Neural-network predictions:

With ML-HSE06, we obtain for an oxygen dopant on a phosphorus site in ZnSnP$_{14}$ (space group Pnma) (remark: further charges may be stable) a (+/0) charge transition level below the CBM of 0.55 eV. With ML-r2SCAN with HSE06 band edges, we obtain for a tin dopant on a tantalum site in ZnTaO$_3$F (space group P$\bar{1}$) (remark: further charges may be stable) a (+/0) charge transition level below the CBM of 5.13 eV.